Surrogate-model predictions

| Compound | Symmetry | System | Functional | E$_{b}$ (Ag$_\text{Hf}^{0}$ + Sc$_\text{Hf}^{0}$ ⇌ (Ag$_\text{Hf}$–Sc$_\text{Hf}$)$^{0}$, positive = bound) [eV] |
|---|---|---|---|---|
| monoclinic HfO$_{2}$ | P2$_{1}$/c | Ag on the Hf site neighboring Sc on the Hf site | surrogate HSE06 | 0.76 |